Formula, Space group, Method, Remark, top zone-centre optical mode [cm⁻¹]
copper magnesium vanadium oxide (Cu₂MgV₂O₈), "P2₁/c, monoclinic", ML-r2SCAN+U, without LO-TO splitting, 943
La₄N₂Se₂S, "C2/m, monoclinic", ML-r2SCAN, without LO-TO splitting, 556
barium gadolinium molybdenum oxide (Ba₂GdMoO₆), "P2₁/c, monoclinic", ML-r2SCAN+U, without LO-TO splitting, 779
CoTcAsO6, P-31c, ML-r2SCAN+U, without LO-TO splitting, 743